1. single-layer BiOBr in contact with PtTe: ML-r2SCAN+rVV10 unrelaxed work of separation W_sep 0.24 J/m^2
2. single-layer Bi2Se3 in contact with TaN(100): ML-r2SCAN+rVV10 unrelaxed work of separation W_sep 2.72 J/m^2
3. single-layer WSSe (S side down) in contact with Al(110): ML-r2SCAN+rVV10 unrelaxed work of separation W_sep 0.59 J/m^2
4. single-layer Sb2Te3 in contact with TiN(100): ML-r2SCAN+rVV10 unrelaxed work of separation W_sep 0.70 J/m^2